ML estimates (not simulated directly).

ML-r²SCAN+rVV10 run on amorphous ZnO-SnO2-Ga2O3 (36.5 mol% SnO2 and 4.2 mol% Ga2O3, balance ZnO) (remark: a learned potential made the glass) finished: mass density (ρ) = 6.07 g cm⁻³
ML-DFT (r2SCAN) run on amorphous Zn27Sb9Te64 (remark: a learned potential made the glass) finished: ε(0) = 25.0
ML-DFT (r2SCAN) run on Nb3Ir4In [P4/mmm] finished: predicted band-gap energy = 0.00 eV
ML-hybrid DFT (HSE06) run on tetragonal KTlLa4O4Te3 [P4/mmm, no. 123] finished: predicted band-gap energy = 1.15 eV
ML-r²SCAN+U run on triclinic Cu4CrO7 [P-1, no. 2] finished: B_0 = 82 GPa
ML-hybrid DFT (HSE06) run on cubic Sr3LuCd2IrO8 [Fm-3m, no. 225] finished: predicted band-gap energy = 2.24 eV
ML-r²SCAN+rVV10 run on tetragonal ZrTiGaPtSe [I4mm, no. 107] finished: ΔE_f = -1.01 eV/atom
ML-HSEsol run on Cd2SnSiP4 [I-4] finished: static relative permittivity = 11.8
ML-DFT (r2SCAN) run on crystalline AuRu/a-Al2O3, with 4.5 interfacial O atoms per nm² (remark: a learned potential made the glass; this method failed a lab check) finished: EWF = 6.00 eV
ML-DFT (r2SCAN) run on monoclinic Sr2LaBiO6 [C2/m, no. 12] finished: high-frequency dielectric constant ε_∞ (r2SCAN) = 4.21
ML-r²SCAN+rVV10 run on PuHgCl5 [C2/c] finished: isotope-pure κ_ph at room temperature, averaged over directions (BTE, r2SCAN) = 0.57 W/mK
ML-DFT (r2SCAN) run on crystalline MoRe on amorphous HfO2 with 4.5 O/nm² between them (remark: a learned potential made the glass; this method failed a lab check) finished: EWF = 4.57 eV
ML-hybrid DFT (HSE06) run on monoclinic La2Bi4O9 [C2, no. 5] finished: predicted band-gap energy = 2.52 eV
an ML model of a learned potential run on amorphous Ta42Ga37Y17Sc4 oxynitride with 29% N finished: mass density (ρ) = 6.09 g cm⁻³
ML-DFT (r2SCAN) run on Ta2Co3In [P63/mmc], (0001) surface finished: work function Φ = 4.34 eV
ML-r²SCAN+rVV10 with HSE06 band edges run on ZrNBr [P4/nmm], Zr vacancy, in the growth that favours it most (remark: further charges may be stable) finished: formation energy for E_F in the middle of the band gap = 5.89 eV